Estimates for ideal, clean interfaces

B6O (10-11) (R-3m) grown on PbS (100) (Fm-3m) | ML-estimated r2SCAN+rVV10 | work of separation 2.08 J/m²
YOF (0001) (R-3m) grown on Cs2GeF6 (111) (Fm-3m) | ML-estimated r2SCAN+rVV10 | work of separation 0.24 J/m²
Cu3Al (100) (Pmmn) grown on Cs2HgO2 (101) (I4/mmm) | ML-estimated r2SCAN+rVV10 (remark: this method failed a lab check: work of separation) | work of separation 0.33 J/m²
Pd2Si (10-10) (P-62m) grown on ScB2 (0001) (P6/mmm) | ML-estimated r2SCAN+rVV10 | work of separation 3.8 J/m²
Pm-3m Ti3InN(100) on Fm-3m NiO(100) | ML-estimated r2SCAN+rVV10 (remark: this method failed a lab check: work of separation) | work of separation 3.32 J/m²
I4/m Zr5Te4(100) on Cmcm HfGe2(010) | ML-estimated r2SCAN+rVV10 | work of separation 1.25 J/m²
Ta2N (0001) (P-31m) grown on YbIn (111) (Pm-3m) | ML-estimated r2SCAN+rVV10 | work of separation 2.97 J/m²
Ag (111) (Fm-3m) grown on Ca2Ta2O7 (110) (Fd-3m) | ML-estimated r2SCAN+rVV10 (remark: this method failed a lab check: work of separation) | work of separation 0.46 J/m²
GaAs (111)B (F-43m) grown on PbI2 (0001) (P63mc) [4H polytype] | ML-estimated r2SCAN+rVV10 | work of separation 0.2 J/m²
Cu2SnTe3 (010) (Imm2) grown on SmRh (100) (Pm-3m) | ML-estimated r2SCAN+rVV10 | work of separation 2.25 J/m²
R-3m SrCN2(01-12) on P4/nmm CaHCl(001) | ML-estimated r2SCAN+rVV10 | work of separation 0.49 J/m²
PdCoO2 (0001) (R-3m) grown on KYS2 (0001) (R-3m) | ML-estimated r2SCAN+rVV10 (remark: this method failed a lab check: work of separation) | work of separation 1.06 J/m²
Mo2N (001) (I41/amd) grown on Hf (10-10) (P63/mmc) | ML-estimated r2SCAN+rVV10 | work of separation 4.23 J/m²
ScSb (100) (Fm-3m) grown on Ba2Nb5O9 (001) (P4/mmm) | ML-estimated r2SCAN+rVV10 | work of separation 1.14 J/m²
Ta (100) (Im-3m) grown on LuRh2 (100) (Fd-3m) | ML-estimated r2SCAN+rVV10 | work of separation 5.07 J/m²
NbB2 (0001) (P6/mmm) grown on LuMg (100) (Pm-3m) | ML-estimated r2SCAN+rVV10 | work of separation 4.59 J/m²
Cu3Au(111) on TiAl-ended Ti3AlN(111) (antiperovskite structure) | ML-estimated r2SCAN+rVV10 (remark: this method has passed no lab check, and failed one on pairs that react) | work of separation 3.56 J/m²
Fm-3m Pb(110) on Pm-3m LaSn3(100) | ML-estimated r2SCAN+rVV10 | work of separation 1.18 J/m²
YNi2 (110) (Fd-3m) grown on Fe3Al2Si4 (010) (Cmcm) | ML-estimated r2SCAN+rVV10 | work of separation 4.09 J/m²
AlAs (100) (F-43m) grown on Te (10-10) (P3121) | ML-estimated r2SCAN+rVV10 | work of separation 1.04 J/m²
R-3m Pt2Te3(0001) on P42/mnm MoO2(001) | ML-estimated r2SCAN+rVV10 | work of separation 0.91 J/m²
InTe (100) (Fm-3m) grown on Co (0001) (P63/mmc) | ML-estimated r2SCAN+rVV10 | work of separation 1.69 J/m²
PtTe2 (0001) (P-3m1) grown on CdS (11-20) (P63mc) | ML-estimated r2SCAN+rVV10 (remark: this method failed a lab check: work of separation) | work of separation 0.29 J/m²
TaO2 (110) (P42/mnm) grown on Mg2PN3 (100) (Cmc21) | ML-estimated r2SCAN+rVV10 (remark: this method failed a lab check: work of separation) | work of separation 1.19 J/m²